Ca3Cl8F32Pb (I422)
functional: ML-DFT (r2SCAN)
modulus of rigidity (G): 10.6 GPa

Bi4Te2Y (R-3m)
functional: ML-DFT (r2SCAN)
modulus of rigidity (G): 9.9 GPa

AlBa2Ga4Zn3 (P-4m2)
functional: ML-DFT (r2SCAN)
modulus of rigidity (G): 34.9 GPa

Au8Bi3Cr3Sr6 (P4mm)
functional: ML-r²SCAN+rVV10
modulus of rigidity (G): 24.6 GPa

CsNd6O12 (Cccm)
functional: ML-DFT (r2SCAN)
modulus of rigidity (G): 35.7 GPa

calcium magnesium oxide (P4/nmm)
functional: ML-DFT (r2SCAN)
modulus of rigidity (G): 85 GPa

Ba9MoO51Sr3W12 (I-4)
functional: ML-r²SCAN+U
modulus of rigidity (G): 23.9 GPa

LaThSi3 (Cmcm)
functional: ML-DFT (r2SCAN)
modulus of rigidity (G): 48.7 GPa

OTi2Zn (Cmcm)
functional: ML-DFT (r2SCAN)
modulus of rigidity (G): 88 GPa

Pt5S4 (P2_1/c)
functional: ML-DFT (r2SCAN)
modulus of rigidity (G): 59 GPa

AgMoO8Sn2V (R3)
functional: ML-DFT (r2SCAN)
modulus of rigidity (G): 29.0 GPa

F8OV2 (P-1)
functional: ML-r²SCAN+U
modulus of rigidity (G): 9.5 GPa

ordered W0.5Mo0.5O3 (Pmn2_1)
functional: ML-r²SCAN+rVV10
modulus of rigidity (G): 55 GPa

ordered MnTe0.5Se1.5 (Cm)
functional: ML-r²SCAN+rVV10
modulus of rigidity (G): 16.4 GPa

Mg2Rh4SiZr (P4/mmm)
functional: ML-DFT (r2SCAN)
modulus of rigidity (G): 75 GPa

B6Rh12Sr (R-3m)
functional: ML-DFT (r2SCAN)
modulus of rigidity (G): 85 GPa